Machine-learning estimates, not calculations

{"formula": "Fm-3m TiN(100) on I4/mmm CaO2(001)", "xc": "ML-r²SCAN+rVV10", "remark": "this method failed a lab check: work of separation", "work of separation [J/m²]": 1.6}
{"formula": "Ru₄Si₃(010)/Ag(111) interface", "xc": "ML-r²SCAN+rVV10", "work of separation [J/m²]": 2.49}